Learned estimates of DFT results (not first-principles results):

Calculations on Nb3Pb2AgO10 (Imm2, No. 44) (at 300 K) with ML-r²SCAN yield a κ_L of 1.39 W/(m K).
With ML-r²SCAN, we obtain for MoSnTl2O8 (Cmmm, No. 65) a Debye temperature θ_D of 388 K.
Calculations on U6MgCaNa8As16 (P-4, No. 81) with ML-r2SCAN + spin-orbit coupling yield a r2SCAN band gap with spin-orbit coupling of 0.49 eV.
Calculations on Cd4BaS5 (R3m, No. 160) (at 300 K) with ML-r2SCAN+rVV10 yield a volumetric specific heat at constant volume of 1.45 MJ/(m³ K).
With ML-r2SCAN+rVV10 and r2SCAN, we obtain for SbAlGeTe4 (I-4, No. 82) a Fröhlich polaron coupling constant for holes of 0.64.
With ML-r²SCAN, we obtain for Pd2CoMo (P4/mmm, No. 123) a reflectivity at 633 nm of 66.7 %.
With ML-r2SCAN+rVV10, we obtain for MoTe5 (Cmmm) a D_calc of 6.69 g/cm³.
With ML-r²SCAN, we obtain for SnZn2 (Cmcm, No. 63) a bulk modulus under hydrostatic loading of 64 GPa.
Calculations on SrN2H4 (I4_1/amd, No. 141) with ML-r²SCAN yield an in-plane electron effective mass m*_ab of 0.47 m_e.
With ML-r²SCAN, we obtain for Sc5BaAsS14 (P6_3/mmc, No. 194) a minimal lattice thermal conductivity (k_min) of 0.785 W/(m K).
With ML-r²SCAN, we obtain for Ti2Mn4PdRh (C2/m) a longitudinal sound velocity of 5.38 km s⁻¹.
With ML-r2SCAN with HSE06 band edges, we obtain for the 3C-SiC(001)–YPt2 interface (remark: this method failed a lab check) a Φ_Bp of 1.52 eV.
With ML-r2SCAN+rVV10 and r2SCAN, we obtain for ScCoCsSe3 (Cmcm, No. 63) an electron Fröhlich coupling constant of 2.60.
With ML-r²SCAN, we obtain for Ir3Th (R-3m, No. 166) a lowest bulk plasmon energy of 14.0 eV.
Calculations on a (332)-oriented ScTe surface (I4/mcm, No. 140) with ML-r2SCAN+rVV10 yield an isotropic surface stress f (tensile positive) of 0.90 N/m.
With ML-r2SCAN+rVV10 with HSE06 band edges, we obtain for fluorine incorporated on the tellurium sublattice in GaBiTe3 (Pnma, No. 62) (in the growth that favours it most) (remark: further charges may be stable) a formation energy at the VBM for charge state +1 of 0.40 eV.
With ML-r2SCAN+U shifted to the HSE06 gap, we obtain for MnAs2Ru2O10 (P-1, No. 2) a Δn(589 nm) of 0.91.
Calculations on Mo4W5Au (P4/mmm, No. 123) with ML-r²SCAN yield a 12 component of the elastic stiffness tensor in Voigt notation of 176 GPa.
Calculations on Ru(0001) on WB(110) (α-MoB structure) with ML-r2SCAN+rVV10 (remark: this method failed a lab check) yield a wetting angle θ of 62 degrees.
Calculations on Rh9RuNi4V6Mg2 (P6_3/mmc, No. 194) with ML-r²SCAN (remark: probably metallic, and in good metals electrons carry most of the heat) yield a minimal lattice thermal conductivity (k_min) of 1.24 W/(m K).
With ML-r²SCAN, we obtain for Pd4ZrP2 (P4_2/mnm, No. 136) a solar absorptance α_s (opaque) of 41.9 %.
Calculations on Na on Ta's site in Na4TaNb3O12 (R3) (in the growth that favours it most) with ML-r2SCAN with HSE06 band edges (remark: further charges may be stable) yield a formation energy at the VBM for charge state +1 of 3.95 eV.
Calculations on InYS3 (Ama2, No. 40) with ML-r2SCAN+rVV10 yield a predicted minimum direct band gap of 2.37 eV.
Calculations on WCuC (P3m1, No. 156) with ML-r²SCAN yield an imaginary part of the interband dielectric function at 0.75 eV of 18.8.
Calculations on BiGa16As15 (P3m1, No. 156) with ML-r²SCAN yield a polaron effective mass m_p* (holes) of 0.51 m_e.
With ML-r²SCAN, we obtain for ZnIrTaMg (F-43m, No. 216) a D_calc of 12.7 g/cm³.
Calculations on F on Se's site in Li2In4AlAs3Se4 (I-4m2) (in the growth that favours it most) with ML-r2SCAN+rVV10 with HSE06 band edges (remark: further charges may be stable) yield a formation energy at the VBM for charge state +1 of 0.82 eV.
With ML-r²SCAN, we obtain for Ni3Co3Mo (Pmmn, No. 59) a V/N of 11.3 Å^3/atom.
Calculations on Sr7Zr2 (P-3m1, No. 164) with ML-r²SCAN yield a lowest Drude plasma frequency of 1.12 eV.
Calculations on BiPtAuNi5 (Imm2) with ML-r²SCAN yield a universal anisotropic index of 0.73.
Calculations on Sn2NiNd6S14 (P3, No. 143) with ML-r²SCAN yield a 12 component of the elastic stiffness tensor in Voigt notation of 40 GPa.
With ML-r2SCAN + spin-orbit coupling, we obtain for TiLa2SrO6 (R-3, No. 148) a valence-band spin-splitting coefficient α of 0.0000 eV Å.